- Co<sub>3</sub>FeGe<sub>3</sub> (Cmcm, No. 63): ML-r2SCAN meta-GGA predicted E<sub>g</sub> 0.0 eV
- Zn<sub>13</sub>B<sub>19</sub>SbSe<sub>3</sub>O<sub>41</sub> (C2/c, No. 15): ML-r2SCAN meta-GGA shear modulus G 78 GPa
- Zr<sub>3</sub>W<sub>2</sub>Cu (P31m, No. 157): ML-r2SCAN meta-GGA predicted E<sub>g</sub> 0.0 eV
- Hf<sub>2</sub>Cr<sub>2</sub>O<sub>3</sub>(31-1) surface (C2/m, No. 12): ML-r2SCAN meta-GGA surface energy 1.3 J/m2
- monolayer Bi2Te3 on Zr(0001): ML-r2SCAN+rVV10 unrelaxed W<sub>sep</sub> 3.5 J/m2
- CaTi<sub>2</sub>O<sub>5</sub> (Pbam, No. 55), interstitial H atom: ML-HSE06 hybrid DFT (remark: further charges may be stable) (0/−) acceptor level above the valence band 4.1 eV
- melt-quenched amorphous Ge<sub>13</sub>Te<sub>53</sub>Se<sub>34</sub>: ML-r2SCAN+rVV10 (remark: a learned potential made the glass) ρ 5.1 g/cc
- Ba4FeCu8SbPd13 (Pm): ML-r2SCAN+rVV10 ΔE<sub>f</sub> -0.3 eV atom⁻¹
- ZrTa<sub>4</sub>S<sub>8</sub> (P6<sub>3</sub>/mmc, No. 194): ML-r2SCAN meta-GGA shear modulus G 67 GPa
- ErTm2Cr3B8C4 (Pbam), Mg on Tm's site: ML-r2SCAN with HSE06 band edges (remark: further charges may be stable; 4f levels left out) (0/−) acceptor level above the valence band 0.1 eV
- amorphous Si57Ta43 oxide: ML-r2SCAN+rVV10 (remark: a learned potential made the glass) ρ 4.5 g/cc
- N8H8OS (P21/c): ML-r2SCAN+rVV10 effective mass of electrons 4 m0
- Eu<sub>3</sub>Al<sub>2</sub>GaH<sub>15</sub>(001) surface (P-1, No. 2): ML-r2SCAN meta-GGA ionisation energy 3.0 eV
- HfZr<sub>2</sub>Au(001) surface (P4/mmm, No. 123): ML-RPBE H adsorption energy (RPBE) -0.7 eV
- NbCoGa<sub>5</sub> (P4/mmm, No. 123): ML-r2SCAN meta-GGA average linear thermal expansion coefficient at 300 K 13 ppm/K
- Zr2ZnGa3 (R-3m), (01-12) surface: ML-r2SCAN meta-GGA surface energy 1.6 J/m2
- LiInMo<sub>3</sub>O<sub>8</sub> (P3m1, No. 156), Mo-site Nb, in the growth regime where the defect forms most readily: ML-r2SCAN with HSE06 band edges (remark: further charges may be stable) defect formation energy at mid-gap 1.5 eV
- Pd<sub>4</sub>Pt<sub>3</sub>Sn(001) surface (P4/mmm, No. 123): ML-r2SCAN meta-GGA WF 4.7 eV
- Ba<sub>12</sub>Y<sub>5</sub>O<sub>2</sub> (C2/m, No. 12): ML-r2SCAN meta-GGA ΔE<sub>f</sub> -0.5 eV atom⁻¹
- Ba2Mg3O5 (Immm): ML-r2SCAN meta-GGA effective mass of holes 1.6 m0
- amorphous Al51Si49 oxynitride with 39% N: ML-r2SCAN with HSE06's shift (remark: a learned potential made the glass; this method failed a lab check) predicted Tauc optical gap 5.2 eV
- LaCo<sub>5</sub>(10-10) surface (P6/mmm, No. 191): an ML model of the study of adsorption in HSE06+D4 (starting from r2SCAN's structures) adsorption energy ΔE_O calculated with HSE06+D4 -2.4 eV
- Zr<sub>6</sub>PdZn<sub>5</sub> (Immm, No. 71): ML-r2SCAN meta-GGA predicted E<sub>g</sub> 0.0 eV
- YHN (Ama2, No. 40): ML-HSE06 hybrid DFT predicted E<sub>g</sub> 2.3 eV